1L SnSe/CoSi$_{2}$ (110) / ML-r²SCAN+rVV10 / ideal work of separation (unrelaxed) 1.60 J/m^2
Ca6ZrCl7 [R-3] / ML-r2SCAN meta-GGA / unscreened plasma frequency ω$_{p}$ from the r²SCAN functional 1.31 eV
CaSnO3/LaGaO3 on La0.5Y0.5Ga0.25Sc0.75O3(001) / an ML model of a dielectric-dependent hybrid+SOC (remark: this method failed a lab check) / CBM of LaGaO$_{3}$ relative to CaSnO$_{3}$ 1.40 eV
TiFeAsSe$_{2}$ [P6$_{3}$/mmc] / ML-rev-vdW-DF2 / heat of formation -0.67 eV/atom
bcc W, dilute limit of La doping / ML-r2SCAN meta-GGA / E$_{sol}$ relative to the pure solute element 4.82 eV
amorphous Sn–Si (16 at.% Sn and 84 at.% Si) / ML-r²SCAN+rVV10 (remark: a learned potential made the glass) / E-modulus 88 GPa
TiPO$_{4}$ [C2/m] / ML-r²SCAN+U+rVV10 / estimated energy gap 1.64 eV
YCu$_{5}$ (11$\bar{2}$1) on top of LaN (100) / ML-r²SCAN+rVV10 with HSE06 band edges (remark: this method failed a lab check) / Schottky barrier height for electrons -0.48 eV